Source of all values: a machine-learned model estimating the named method's output, not calculations or measurements. Some random noise has been added.

The pair binding energy (positive means attraction) for neutral pair from neutral constituents that ML-estimated hybrid DFT (HSE06) assigns to an Ag interstitial adjacent to a Ga atom occupying a Cd lattice site in cubic CdTe is 0.4 eV.
Checked the ML-estimated hybrid DFT (HSE06) binding energy (positive if they attract) (between neutral defects) for Bi_{Si}–Se_{Ge} in zincblende SiGe (F-43m, no. 216, an ordered alloy) and got 0.9 eV.
In ML-estimated DFT (r2SCAN), the relaxed work of adhesion associated with W (110) on Sr-ended SrVO3 (001) with 12.6 atoms of B per square nanometre where the two meet (remark: not checked against measurements) is about 1.29 J/m^2.
The value we adopt for the ML-estimated hybrid DFT (HSE06) binding energy (positive if they attract) (between neutral defects) of F on the Ge site adjacent to B on the Ge site (FGe–BGe) in zinc blende Si$_{0.5}$Ge$_{0.5}$ (F$\bar{4}$3m, No. 216, ordered alloy) is 1.21 eV.
ML-estimated DFT (r2SCAN) puts the relaxed film-substrate work of separation for a layer of Al (001) on a substrate of rutile-structured TiO2 (110) with 12.5 atoms/nm² of C sandwiched between them (remark: not checked against measurements) at about 1.0 J/m^2.
Modelling an indium vacancy next to a sodium substitutional on indium in zinc-blende InP (No. 216) with ML-estimated hybrid DFT (HSE06), one finds that the binding energy E_b (neutral pair from neutral constituents, > 0 is attractive) is 1.3 eV.
In the case of a defect pair of a silicon-on-arsenic substitution and a niobium interstitial (Si_As–Nb_i) in zinc-blende BAs, the binding energy (energy released on pairing) for neutral pair from neutral constituents from ML-estimated hybrid DFT (HSE06) is about 2.05 eV.
According to ML-estimated hybrid DFT (HSE06), the pairing energy (neutral pair from neutral constituents, positive if bound) for a F-for-Si substitution complexed with a Ga-for-Si substitution in zinc-blende SiGe (atomically ordered alloy) equals 1.6 eV.
Evaluating the binding energy (positive if they attract) (between neutral defects) for the H-Si pair (H_{i}–Si_{O}) in theta-Al2O3 with ML-estimated hybrid DFT (HSE06) gives about 2.45 eV.
What does ML-estimated hybrid DFT (HSE06) give for the stepwise interstitial binding energy of the complex formed when an extra S atom between lattice sites joins a dopant-vacancy complex of composition ZnV in diamond-cubic germanium (remark: all defects neutral)? about 4.0 eV.
The ML-estimated hybrid DFT (HSE06) binding energy for neutral defects (positive means attraction) for interstitial boron adjacent to interstitial nickel (B_i–Ni_i) in zinc-blende Si0.5Ge0.5 (ordered alloy structure) is 1.5 eV.
For Sc on Cu's site next to interstitial H in Cu2O (Pn-3m), ML-estimated hybrid DFT (HSE06) gives the binding energy (positive if they attract) (between neutral defects) as about 1.24 eV.
ML-estimated DFT (r2SCAN) puts the best-site segregation energy (interface minus semiconductor interior) for the Cr (bcc)/SiGe (110) heterointerface hosting an extra Ta atom between lattice sites (remark: an idealized interface) at -2.9 eV.
